Calculated results with some random noise added

approximate HSE predicts that Ba on Hf's site next to Sn on Hf's site in monoclinic HfO2 (P21/c) has a transition level above valence band (-1/-2) of 1.35 eV. approximate HSE predicts that the (Al_C–Sn_C) defect complex in cubic diamond (C) has a transition level below conduction band (0/-1) of 2.14 eV. approximate HSE predicts that the (N_O–Vac_Al) defect complex in alpha-Al2O3 (remark: N_O–v_Al(+2) can rearrange into a lower defect; N_O–v_Al can rearrange into a lower defect) has a transition level above valence band (+4/+2) of 1.04 eV. approximate HSE gives the (W_Mo–Vac_S) defect complex in 2H-MoS2 a binding energy (positive if they attract) (W_Mo(0) + v_S(-1) → W_Mo–v_S(-1)) of -0.12 eV. approximate r²SCAN gives diffusion of interstitial Zr in zinc-blende BN (doubly positive) a migration barrier (in all three dimensions) of 3.99 eV. approximate r²SCAN gives diffusion of interstitial Ag in α-quartz GeO2 (singly positive) a migration barrier (along [0 0 1]) of 0.06 eV. approximate HSE predicts that the (Be_Ga–Li_i) defect complex in Ga1 N1 has a binding energy (positive if they attract) (Fermi level at mid-gap) of 0.96 eV. approximate HSE predicts that the (Al_Si–Sb_Si) defect complex in Si has a binding energy (positive if they attract) (Fermi level at the conduction band's bottom) of 0.53 eV. approximate HSE predicts that B on Si's site next to N on O's site in α-quartz SiO2 (P3221) has a transition level above valence band (-1/-2) of 6.17 eV. approximate HSE predicts that the (Al_Si–Ge_Si) defect complex in 4H-SiC has a binding energy (positive if they attract) (between neutral defects) of -0.29 eV. approximate HSE gives the (Mg_In–Vac_In) defect complex in bixbyite In2O3 (#206) a transition level above valence band (0/-1) of 1.63 eV. approximate HSE predicts that the (Al_Ga–Li_Ga) defect complex in β-Ga2O3 has a binding energy (positive if they attract) (Al_Ga(0) + Li_Ga(+1) → Al_Ga–Li_Ga(+1)) of 0.08 eV. approximate HSE gives the (Li_Zn–F_i) defect complex in Ga1 In1 O4 Zn1 (#10) (an ordered alloy) (remark: Li_Zn–F_i(+2) can rearrange into a lower defect; Li_Zn–F_i can rearrange into a lower defect; F_i(+1) can rearrange into a lower defect; F_i can rearrange into a lower defect) a binding energy (positive if they attract) (Li_Zn(+1) + F_i(+1) → Li_Zn–F_i(+2)) of 0.69 eV. approximate HSE gives the (O_F–Vac_Ca) defect complex in Ca1 F2 (#225) (remark: O_F–v_Ca(-3) may not be converged; O_F–v_Ca can rearrange into a lower defect) a transition level above valence band (-2/-3) of 6.03 eV. approximate HSE predicts that the (Be_Al–Mg_Al) defect complex in Al1 N1 has a transition level above valence band (-1/-2) of 1.61 eV.